Read every value below as a machine-learned estimate of what the stated method would give, not as a calculation or measurement. Some random noise has been added.

Question: For Ga at a site normally held by Ge at the plane of contact between Ca5Si3 and Ge(001) (remark: an idealized interface), what is the segregation energy in ML-estimated r2SCAN? Answer: -0.7 eV.
Based on ML-estimated r2SCAN, the dopant segregation energy (best interface site relative to the semiconductor interior, negative if the interface is preferred) for interstitial Cl at the boundary between Si(001) and a film of HfZn2 (relaxed from COD 7221109) (remark: an idealized interface) is estimated at -1.65 eV.
The ML-estimated r2SCAN prediction for the interfacial segregation energy (energy at the preferred interface site, taking the semiconductor interior as zero) of an interstitial Zn atom in the interfacial region of VNi2/Ge(001) (remark: an idealized interface) is -1.6 eV.
Note that the ML-estimated r2SCAN interfacial segregation energy (energy at the preferred interface site, taking the semiconductor interior as zero) for one Se atom in place of a host Si atom at an interface site in the amorphous Ta0.7Ga0.3O2.2/Si(001) stack (remark: an idealized interface; a learned potential made the glass) is -0.78 eV.
At the ML-estimated r2SCAN level, the bulk-to-interface segregation energy for an extra C atom between lattice sites where LuSi meets SiGe(001) (remark: an idealized interface) is -2.63 eV.
Method: ML-estimated r2SCAN; property: best-site segregation energy (interface minus semiconductor interior); structure: an extra Mn atom between lattice sites sitting between the amorphous Al2Si2O7 film and the Ge(001) surface (remark: an idealized interface; a learned potential made the glass); value: -2.00 eV.
Modelling one Cr atom in an interstitial position sitting between the amorphous SiO2 film and the Ge(001) surface (remark: an idealized interface; a learned potential made the glass) with ML-estimated r2SCAN, one finds that the segregation energy (dopant energy at the best interface site minus that inside the semiconductor) is about -1.4 eV.
Next is an interstitial Li atom sitting between the amorphous Dy0.9Si0.1O1.55 film and the SiGe(001) surface (remark: an idealized interface; a learned potential made the glass), where ML-estimated r2SCAN puts the interfacial dopant segregation energy at about -2.54 eV.
[ML-estimated r2SCAN] The segregation energy per atom (most stable interface position minus a position inside the semiconductor) for Li at an interstitial site where Sr (fcc) meets Si(111) (remark: an idealized interface) is -0.70 eV.
The short answer is that the ML-estimated r2SCAN interfacial dopant segregation energy for Au at an interstitial site in the interfacial region of IrGe (MnP type)/Si(111) (remark: an idealized interface) is -2.14 eV.
Note that the ML-estimated r2SCAN segregation energy (minimum dopant energy over interface sites minus its energy within the semiconductor) for an extra Hf atom between lattice sites at the interface of Si(001) with an overlayer of ScPt3 (remark: an idealized interface) is about -3.2 eV.
Method: ML-estimated r2SCAN; property: segregation energy; structure: an interface between Cu3Se2 and Si(001) containing the Be_Si substitutional defect (remark: an idealized interface); value: -1.3 eV.
For the segregation energy (negative when the best interface site is more stable than a site inside the semiconductor) for B occupying one Si site at the Si(110) face beneath a layer of HfZn2 (remark: an idealized interface), the ML-estimated r2SCAN value is about -0.81 eV.
The segregation energy per dopant atom for an interstitial Ru atom at the interface of Sr5Ge3 on Si(110) (remark: an idealized interface), according to ML-estimated r2SCAN, is -2.5 eV.
In the case of Mo at an interstitial site located at the Si(001)/Cu2As (relaxed from COD 1527863) boundary (remark: an idealized interface), the energy of segregation (dopant at the optimal interface site minus dopant in the semiconductor) from ML-estimated r2SCAN is -1.3 eV.
In this work, the segregation energy (dopant energy at the best interface site minus that inside the semiconductor) for Be substituting for Si at the interface between Ti2Cu3 (relaxed from COD 1525232) and Si(110) (remark: an idealized interface) at the ML-estimated r2SCAN level is about -2.1 eV.
Question: For a single C interstitial in the interfacial region of V3Ge/Si(001) (remark: an idealized interface), what is the interface segregation energy (lowest-energy interface site minus semiconductor bulk site) in ML-estimated r2SCAN? Answer: -0.9 eV.
The ML-estimated r2SCAN value of the interfacial segregation energy for one Si atom in place of a host Ge atom at the buried interface of ZrGe (FeB type)-covered Ge(110) (remark: an idealized interface) is -0.25 eV.
